Rough figures, taken from calculations and perturbed at random.

In this work, the energy barrier for three-dimensional migration for Be migration by the vacancy mechanism in In2O3 (Ia-3, bixbyite, on In's site, paired with a vacancy of In, charge -4) (remark: The guest and the vacancy have formal charges of one sign, so they may repel, and be kept together only by the definition) at the approximate HSE level is about 2.06 eV.
As for interstitial potassium next to substitutional gallium on the silicon site in low quartz (SiO2), the binding energy (positive if bound) for neutral defects with approximate HSE comes out at 7.2 eV.
For a platinum substitutional next to a carbon substitutional in diamond cubic Si, the approximate HSE binding energy (positive if bound) for neutral defects is 0.78 eV.
Modelling the Cu(Cl) alloy at 650 K with approximate r²SCAN, one finds that the segregation energy at the most favourable site is -1.16 eV.
What does approximate HSE give for the donor ionization energy (+/0) of a germanium substitutional next to an aluminum substitutional in cubic diamond (C)? about 2.4 eV.
[approximate HSE] The max. ETS over solute jumps for vacancy-mediated hafnium diffusion on the germanium sublattice in rutile GeO2 (net charge -4) is 2.9 eV.
If approximate HSE06 + spin-orbit coupling is used for a-Ti0.50(Si,Ge)0.50/Si0.5Ge0.5 (contact sample 7, dopant: As on Ge, plane 1, site 2, NN: 2 Ge, 2 Si), the resulting energy of segregation from the bulk is about -0.7 eV.
Checked the approximate r²SCAN E(Si site, 2nd atomic layer of Si) − E(main interface site) for Bi in place of Ge or Si at the interface of Si0.5Ge0.5 on Si(110) (1.19×10¹⁴ per cm²) (remark: the alloy is an ordered stand-in) and got 0.03 eV.
With the approximate HSE functional, the metastable (5+/4+) transition level below the conduction band for interstitial hydrogen next to substitutional nitrogen on the oxygen site in bixbyite Sc2O3 (remark: N_O–H_i(+5) may not be converged) works out to 3.80 eV.
For the conduction band offset Ec(second layer) − Ec(first layer) for Zn0.5625Mg0.4375Se0.0625Te0.9375/Zn0.3125Mg0.6875Te, strained to Zn0.3125Mg0.6875Te (110), the approximate HSE06 + spin-orbit coupling value is about 0.39 eV.
Note on a TiSi contact to Ge (110): Schottky barrier Φp with approximate r²SCAN with HSE06 band edges is -0.13 eV.
For a system consisting of Se substituting for As or P at the In0.5Ga0.5P/GaAs(001) interface (1.56×10¹⁴ atoms/cm²), the approximate HSE E_seg (relative to bulk In0.5Ga0.5P) is about -0.07 eV.
The (0 0 1) in-plane migration barrier for silicon hopping between interstitial positions in bulk 2H-WSe2 (doubly positive), according to approximate r²SCAN, is about 1.19 eV.
The value we adopt for the approximate r²SCAN metastable (3-/4-) transition level above the valence band of substitutional phosphorus on the silicon site next to substitutional phosphorus on the silicon site in Si2N2O (Cmc21, #36) (remark: some electrons of P_Si–P_Si(-4) may be the host's own; P_Si–P_Si(-4) may not be converged) is about 5.46 eV.
If you need the upper bound on the 3D migration barrier for indium hopping between interstitial positions in zircon-type HfSiO4 (triply positive), approximate r²SCAN gives about 1.85 eV.
The approximate HSE06 + spin-orbit coupling prediction for the conduction band offset Ec(second layer) − Ec(first layer) of In0.75Al0.25As0.5P0.5/InAs0.25P0.75, strained to InP (110) is -0.08 eV.
The predicted binding energy (positive if bound) for neutral defects for substitutional lithium on the zinc site next to substitutional silver on the zinc site in B4 ZnO (remark: a level of Li_Zn(0) may be missing; Li_Zn probably holds its hole too weakly here), using approximate HSE, is about 0.69 eV.
